Estimated by a model fitted to DFT

| Formula | Method | Remark | Interface separation energy [J m-2] |
|---|---|---|---|
| bcc V(110)/orthorhombic antiperovskite Ba3GeO(010) | ML-estimated r²SCAN+rVV10 | this method failed a lab check: work of separation | 1.51 |
| tetragonal Zr9S2(101)/orthorhombic W2C(010) | ML-estimated r²SCAN+rVV10 | - | 5.01 |
| TiO2(100) (P42/mnm)/cubic SrS(100) | ML-estimated r²SCAN+rVV10 | - | 0.42 |
| Fm-3m TiN(100) on P4/mmm FeNi(101) | ML-estimated r²SCAN+rVV10 | - | 2.42 |